Surrogate-model predictions

ML-estimated r2SCAN+rVV10 run on film of B13C2 (0001) on Pd7Se2 (100) finished: work of separation per unit area = 3.6 J/m^2
ML-estimated r2SCAN+rVV10 run on Pnma ZrPtGe(001) on Fd-3m Ge(110) (remark: this method failed a lab check: work of separation) finished: work of separation per unit area = 2.3 J/m^2
ML-estimated r2SCAN+rVV10 run on Fm-3m Cu(110) on P212121 GeF2(011) (remark: this method failed a lab check: work of separation) finished: work of separation per unit area = 0.9 J/m^2
ML-estimated r2SCAN+rVV10 run on film of BaAl2Te4 (100) on Rb2CaH4 (001) finished: work of separation per unit area = 0.1 J/m^2
ML-estimated r2SCAN+rVV10 run on film of samarium oxysulfide (01-11) on SrCaSi (101) finished: work of separation per unit area = 1.1 J/m^2
ML-estimated r2SCAN+rVV10 run on film of InGaAs2 (100) [zincblende (110)] on hexagonal cadmium sulfide (11-20) finished: work of separation per unit area = 0.6 J/m^2
ML-estimated r2SCAN+rVV10 run on film of Bi2Te2Se (0001) on indium arsenide (110) finished: work of separation per unit area = 0.2 J/m^2
ML-estimated r2SCAN+rVV10 run on film of PtCoO2 (0001) on SrCaSn (001) (remark: this method failed a lab check: work of separation) finished: work of separation per unit area = 4 J/m^2
ML-estimated r2SCAN+rVV10 run on film of silver gallium sulfide (101) on MgO2H2 (0001) finished: work of separation per unit area = 0.3 J/m^2
ML-estimated r2SCAN+rVV10 run on film of diplatinum silicide (101) on lanthanum niobate (110) (remark: this method failed a lab check: work of separation) finished: work of separation per unit area = 0.9 J/m^2
ML-estimated r2SCAN+rVV10 run on film of indium (101) on radium (100) finished: work of separation per unit area = 1.4 J/m^2
ML-estimated r2SCAN+rVV10 run on film of cubic cadmium sulfide (110) on neodymium oxychloride (001) finished: work of separation per unit area = 0.4 J/m^2
ML-estimated r2SCAN+rVV10 run on film of rhodium (110) on titanium aluminide (001) finished: work of separation per unit area = 6 J/m^2
ML-estimated r2SCAN+rVV10 run on I4/mmm WSi2(110) on Fd-3m YPt2(111) finished: work of separation per unit area = 3.9 J/m^2
ML-estimated r2SCAN+rVV10 run on film of cesium tellurium bromide (111) on bismuth telluride (0001) finished: work of separation per unit area = 0.2 J/m^2
ML-estimated r2SCAN+rVV10 run on film of zinc thioaluminate (100) on ferroelectric orthorhombic zirconia (100) finished: work of separation per unit area = 1 J/m^2